glassy As₂₉Ge₃₅S₂₉Se₇; ML-HSE (remark: a learned potential made the glass); estimated E_gap (excl. tail states): 1.86 eV
Zr₂O [Pnma, orthorhombic], (102)-oriented surface; ML-r²SCAN+rVV10; WF: 3.47 eV
AlBeAgS₃ [C222₁, orthorhombic]; ML-HSE06+D3; estimated bandgap: 3.68 eV
Pt₄Si [P1̄, triclinic], (110)-oriented surface; ML-RPBE; WF: 5.15 eV
Rb₃BF₆ [Cmc2₁, orthorhombic]; ML-r²SCAN; CBM effective mass: 0.59 mₑ
Sc2ZrSi2 [P4/mbm], (210) surface; ML-r²SCAN; WF: 3.77 eV
C₁₄H₁₂N₂O₄SZn [P3m1, trigonal], neutral oxygen vacancy defect, O-rich regime; ML-HSE; formation energy: 2.57 eV
glassy Sn₀.₄₇K₀.₃₇Ga₀.₁₆O₁.₃₆₅; ML-r²SCAN (remark: a learned potential made the glass); static dielectric constant: 11.0
Sc₂MnCoO₆ [P31m, trigonal], (101̄1)-oriented surface; ML-r²SCAN+U; surface energy: 1.40 J m⁻²
ZnNiYSc [Amm2, orthorhombic]; ML-r²SCAN; shear modulus G: 24.3 GPa
crystalline HfWC₂ electrode on a-ZrO₂; ML-r²SCAN (remark: a learned potential made the glass; this method failed a lab check); eWF: 3.90 eV
amorphous Si81Zr14Ba5 oxynitride with 42% N; ML-r²SCAN+rVV10 (remark: a learned potential made the glass); ρ: 3.27 g cm⁻³